Estimated by a model fitted to DFT

According to surrogate r²SCAN+rVV10, the tetragonal Zr2Si(001)/cubic YN(100) interface (remark: this method failed a lab check: work of separation) has a work of separation of 2.4 J/m².
At the surrogate r²SCAN+rVV10 level, the hexagonal Zr5Si3(10-10)/cubic LaN(100) interface (remark: this method failed a lab check: work of separation) shows a work of separation of 2.5 J/m².
According to surrogate r²SCAN+rVV10, the tetragonal Hf3Te2(001)/tetragonal HfO2(100) interface (remark: this method failed a lab check: work of separation) has a work of separation of 0.5 J/m².
According to surrogate r²SCAN+rVV10, the tetragonal TiGa3(101)/orthorhombic SrV2O6(100) interface (remark: this method failed a lab check: work of separation) has a work of separation of 1 J/m².
According to surrogate r²SCAN+rVV10, the rhombohedral KErTe2(10-14)/monoclinic CaGa4O7(100) interface has a work of separation of 1.2 J/m².
According to surrogate r²SCAN+rVV10, Cr(110) on ReB2(10−10) (rhenium diboride structure) (remark: this method has passed no lab check, and failed one on pairs that react) has a work of separation of 5.3 J/m².
According to surrogate r²SCAN+rVV10, the hexagonal MoN(11-20)/monoclinic YTaO4(001) interface (remark: this method failed a lab check: work of separation) has a work of separation of 2.7 J/m².
At the surrogate r²SCAN+rVV10 level, the TiSi2(021) [Cmcm]/rhombohedral Sb(0001) interface shows a work of separation of 0.8 J/m².
At the surrogate r²SCAN+rVV10 level, the cubic Ag3PO4(110)/SiC(100) [F-43m] interface shows a work of separation of 3.6 J/m².
According to surrogate r²SCAN+rVV10, the hexagonal PtSn(10-10)/cubic PbS(100) interface (remark: this method failed a lab check: work of separation) has a work of separation of 0.9 J/m².
At the surrogate r²SCAN+rVV10 level, the tetragonal Cu2CdSnS4(103)/tetragonal BaO2(110) interface shows a work of separation of 0.7 J/m².
According to surrogate r²SCAN+rVV10, the bcc W(110)/cubic Pd3Sn(110) interface has a work of separation of 4.3 J/m².